Estimates, from a fitted model

Columns: ML-estimated atomic volume [Å³]; ML-estimated coefficient of thermal expansion [10⁻⁶ K⁻¹]; ML-estimated enthalpy of formation ΔH_f [eV/atom]; ML-estimated thermal conductivity [W m⁻¹ K⁻¹]; ML-estimated Debye temperature Θ_D [K]
Ti₅Ce: 20.1 8.7 -0.01 7.2 288
CuLi₃KTeO₆: 11.16 17.4 -1.76 2.4 450
K₅Si₂H₂BrO₇: 16.42 25.3 -2.33 1.1 330
Au₇Sn₃La₃: 22.7 15.3 -0.71 15 163
MnNa₂Ge₂S₆: 23.2 15.2 -0.86 1.5 244
CsNd2Ag3O5: 18.74 9.3 -1.98 1.4 238
Rh2GeO4: 10.90 7.5 -1.28 6.4 432
Lu2Ni3Pt3S12: 18.02 10.6 -0.86 3.2 285
GaTe0.95Sn0.05Cl: 29.4 17.9 -0.89 1.3 173
SnLa₂Cl₂O₃: 19.49 14.0 -2.98 2.1 266
Mn₀.₉Ni₀.₁ZrBr₆: 30.5 24.5 -1.44 0.9 147
Ho₃Ba₂C₂O₈F₅: 13.44 14.6 -3.38 1.8 335
Sn8Ge7: 28.5 5.8 0.01 13 266
CuTaCs₂Br₆Cl₃: 32.3 30.5 -1.44 0.46 118
CrF₆KZn [Fd3̄m]: 13.79 16.0 -2.95 1.9 365
RbTeO₂F: 19.26 27.9 -1.82 0.9 199